Machine-learning estimates, not calculations

## ZnTe(110) on top of MgSb2O6(100)
ML-predicted r2SCAN+rVV10 results
work of separation: 0.45 J/m²

## YRh2(111) on top of ZrSe3(001)
ML-predicted r2SCAN+rVV10 results
remark: this method failed a lab check: work of separation
work of separation: 2.13 J/m²

## Nb2B3(010) on top of TiRe(110)
ML-predicted r2SCAN+rVV10 results
work of separation: 4.63 J/m²

## LaNi2(100) on top of BaGeF6(01-12)
ML-predicted r2SCAN+rVV10 results
remark: this method failed a lab check: work of separation
work of separation: 0.98 J/m²

## RuAl(110) on top of K2Pt(110)
ML-predicted r2SCAN+rVV10 results
remark: this method failed a lab check: work of separation
work of separation: 1.68 J/m²

## KHgF3(100) on top of InGaAs2(100) [zincblende (110)]
ML-predicted r2SCAN+rVV10 results
work of separation: 1.78 J/m²

## PaN(100) on top of K2Pt(111)
ML-predicted r2SCAN+rVV10 results
remark: this method failed a lab check: work of separation
work of separation: 1.22 J/m²

## Li(100) on top of Gd2Ti2O7(110)
ML-predicted r2SCAN+rVV10 results
remark: this method failed a lab check: work of separation
work of separation: 1.08 J/m²

## Pt(111) on TaB(101) (CrB structure)
ML-predicted r2SCAN+rVV10 results
remark: this method has passed no lab check, and failed one on pairs that react
work of separation: 5.15 J/m²

## LaRh2(100) on top of TiRu(110)
ML-predicted r2SCAN+rVV10 results
work of separation: 3.71 J/m²

## ZrIr3(100) on top of AgScSe2(10-12)
ML-predicted r2SCAN+rVV10 results
remark: this method failed a lab check: work of separation
work of separation: 2.24 J/m²

## TbMg(100) on top of CdZnTe2(100) [zincblende (110)]
ML-predicted r2SCAN+rVV10 results
remark: this method failed a lab check: work of separation
work of separation: 2.08 J/m²

## Pnnm CuSe2(101) on P21/m ZrTe3(001)
ML-predicted r2SCAN+rVV10 results
work of separation: 0.3 J/m²

## LaLuO3(100) on top of Bi2Al4O9(100)
ML-predicted r2SCAN+rVV10 results
work of separation: 0.52 J/m²

## PdSb2(100) on top of LiO(10-12)
ML-predicted r2SCAN+rVV10 results
remark: this method failed a lab check: work of separation
work of separation: 1.07 J/m²

## BaCu4S3(010) on top of FeP2(010)
ML-predicted r2SCAN+rVV10 results
work of separation: 0.51 J/m²